KScCr2O8 (C2/m, #12) by ML-r²SCAN → shear modulus 19.4 GPa